Estimated by a model fitted to DFT

{"formula": "hexagonal Nb5N6(0001)/L12 VIr3(111) junction", "xc": "surrogate r2SCAN+rVV10", "work of separation [J/m²]": 2.86}
{"formula": "trigonal Co2AlSi2(0001)/cubic Fe(100) junction", "xc": "surrogate r2SCAN+rVV10", "work of separation [J/m²]": 3.82}
{"formula": "CsCl-type PrCd(110)/L12 ScRh3(111) junction", "xc": "surrogate r2SCAN+rVV10", "work of separation [J/m²]": 3.22}
{"formula": "rhombohedral Ti8C5(01-12)/orthorhombic FeAl3Si2(100) junction", "xc": "surrogate r2SCAN+rVV10", "work of separation [J/m²]": 2.82}
{"formula": "P4/nmm TmOI(001) on Ibam SiS2(110)", "xc": "surrogate r2SCAN+rVV10", "work of separation [J/m²]": 0.17}
{"formula": "β-Mo2N(001)/rhombohedral MoB2(10-14) junction", "xc": "surrogate r2SCAN+rVV10", "work of separation [J/m²]": 3.51}
{"formula": "tetragonal K2PdCl4(100)/trigonal Sm2O2S(0001) junction", "xc": "surrogate r2SCAN+rVV10", "work of separation [J/m²]": 0.23}
{"formula": "tetragonal Ca2ZnN2(110)/antifluorite Na2O(110) junction", "xc": "surrogate r2SCAN+rVV10", "work of separation [J/m²]": 0.74}
{"formula": "tetragonal MnO2(101)/tetragonal BaTe3(100) junction", "xc": "surrogate r2SCAN+rVV10", "work of separation [J/m²]": 0.82}
{"formula": "trigonal Ni2In3(10-10)/orthorhombic Ag2BaSnSe4(010) junction", "xc": "surrogate r2SCAN+rVV10", "remark": "this method failed a lab check: work of separation", "work of separation [J/m²]": 1.17}
{"formula": "NaCl-type HoS(100)/cubic HoTl(111) junction", "xc": "surrogate r2SCAN+rVV10", "work of separation [J/m²]": 1.26}
{"formula": "tetragonal NbAs(001)/tetragonal Sn(110) junction", "xc": "surrogate r2SCAN+rVV10", "work of separation [J/m²]": 2.92}
{"formula": "orthorhombic FeAl3Si2(001)/cubic FeSi(100) junction", "xc": "surrogate r2SCAN+rVV10", "remark": "this method failed a lab check: work of separation", "work of separation [J/m²]": 4.25}
{"formula": "fcc Pt(110)/hexagonal Co(10-10) junction", "xc": "surrogate r2SCAN+rVV10", "work of separation [J/m²]": 4.92}
{"formula": "hexagonal BaNiO3(10-10)/α-BiTaO4(010) junction", "xc": "surrogate r2SCAN+rVV10", "work of separation [J/m²]": 1.27}
{"formula": "rhombohedral RbTmO2(0001)/rhombohedral RbTmS2(0001) junction", "xc": "surrogate r2SCAN+rVV10", "work of separation [J/m²]": 0.58}
{"formula": "cubic Na2S(110)/zircon-type HfSiO4(101) junction", "xc": "surrogate r2SCAN+rVV10", "work of separation [J/m²]": 1.34}
{"formula": "cubic Laves phase YNi2(100)/ferroelectric orthorhombic ZrO2(100) junction", "xc": "surrogate r2SCAN+rVV10", "remark": "this method failed a lab check: work of separation", "work of separation [J/m²]": 2.39}
{"formula": "trigonal SnSe2(0001)/tetragonal YPO4(100) junction", "xc": "surrogate r2SCAN+rVV10", "work of separation [J/m²]": 0.28}
{"formula": "anti-ThCr2Si2-type La2BiO2(101)/AlB2-type YSi2(10-10) junction", "xc": "surrogate r2SCAN+rVV10", "work of separation [J/m²]": 1.12}
{"formula": "Ru(0001) on Mg-terminated MgB2(0001) (aluminium diboride structure)", "xc": "surrogate r2SCAN+rVV10", "remark": "this method has passed no lab check, and failed one on pairs that react", "work of separation [J/m²]": 3.56}
{"formula": "orthorhombic CuTe(001)/tetragonal Nb4O5(101) junction", "xc": "surrogate r2SCAN+rVV10", "work of separation [J/m²]": 1.5}
{"formula": "hexagonal CdS(11-20)/wurtzite CuI(10-10) junction", "xc": "surrogate r2SCAN+rVV10", "work of separation [J/m²]": 0.3}
{"formula": "monoclinic TaAs2(10-1)/body-centered tetragonal In(110) junction", "xc": "surrogate r2SCAN+rVV10", "work of separation [J/m²]": 1.05}
{"formula": "Li(110) on PdSi(111) (MnP structure)", "xc": "surrogate r2SCAN+rVV10", "remark": "this method has passed no lab check, and failed one on pairs that react", "work of separation [J/m²]": 2.34}
{"formula": "Fd-3m NdPt2(100) on Im-3m Ir3Ge7(100)", "xc": "surrogate r2SCAN+rVV10", "work of separation [J/m²]": 2.82}
{"formula": "orthorhombic FeB(001)/B2 TiRe(100) junction", "xc": "surrogate r2SCAN+rVV10", "work of separation [J/m²]": 4.58}
{"formula": "tetragonal CoPt(101)/rutile RuO2(100) junction", "xc": "surrogate r2SCAN+rVV10", "work of separation [J/m²]": 2.27}
{"formula": "hexagonal ZrB2(10-11)/CsCl-type ThTe(110) junction", "xc": "surrogate r2SCAN+rVV10", "work of separation [J/m²]": 2.09}
{"formula": "hexagonal Cd(0001)/hexagonal C(0001) junction", "xc": "surrogate r2SCAN+rVV10", "work of separation [J/m²]": 0.37}
{"formula": "cubic Fe(110)/tetragonal InBi(001) junction", "xc": "surrogate r2SCAN+rVV10", "work of separation [J/m²]": 1.35}
{"formula": "orthorhombic Pd3Te2(110)/tetragonal Ca4As2O(101) junction", "xc": "surrogate r2SCAN+rVV10", "remark": "this method failed a lab check: work of separation", "work of separation [J/m²]": 1.28}